Surrogate-model predictions

formula; symmetry; case; theory; remark; result
Si; -; vanadium interstitial complexed with a Cu interstitial; surrogate HSE06; -; binding energy ((Cuᵢ–vanadiumᵢ)⁺ formed from Cuᵢ⁺ + vanadiumᵢ⁰, positive = bound) 0.59 eV
monoclinic Ga2O3; -; Zn on Ga's site next to interstitial N; surrogate HSE06; -; binding energy of the pair in charge state -1 0.16 eV
4H-SiC; -; As at a site normally held by C directly beside the Br-on-C substitution; ML-HSE06; -; defect-pair binding energy for As_C(+1) + Br_C(+3) → As_C–Br_C(+4) -1.27 eV
monoclinic HfO2; -; P at a site normally held by Hf and a single Sn atom replacing Hf on neighbouring sites; ML-estimated HSE06; -; binding energy (positive if they attract) (between neutral defects) 0.21 eV
C-type Y2O3; -; complex of one N atom in place of a host O atom and the N-on-O substitution at nearest-neighbour separation; ML-estimated HSE06; shallow levels aren't counted; location of ε(+4/+3) above the valence band edge 0.94 eV
ZB GaAs; -; S at an As site beside Hf in place of one Ga atom; ML-HSE06; shallow levels aren't counted; +2/0 level, VBM-referenced 1.04 eV
zinc-blende GaP; -; Mg on Ga's site next to Na on Ga's site; surrogate HSE06; shallow levels aren't counted; E(-1/-2) − E_VBM 0.59 eV
rutile TiO2; -; nearest-neighbor pair of a vacant titanium site and silicon in place of one titanium atom; ML-HSE06; -; binding energy (attraction positive) for Si_Ti(0) + v_Ti(0) → Si_Ti–v_Ti(0) 0.31 eV
Ge; -; Te substituting Ge and migrating via a Ge vacancy in the -1 charge state, diamond-cubic; estimated HSE06; -; migration barrier 1.18 eV
HfZrO4; Pc; 1NN complex of In on the Hf sublattice with N at an interstitial site, an ordered alloy; ML-HSE06; -; binding energy with the Fermi level at the conduction band's bottom 0.05 eV
sinoite (Si2N2O); -; Fe at a Si site paired with a Cr_i interstitial; ML-predicted HSE06; shallow levels aren't counted; E_C − ε(0/-1) 2.86 eV
theta-Al2O3; -; nearest-neighbour pair of the Mg-on-Al substitution and one Ta atom in place of a host Al atom; estimated HSE06; -; association energy for Mg_Al(-1) + Ta_Al(+1) → Mg_Al–Ta_Al(0) 0.65 eV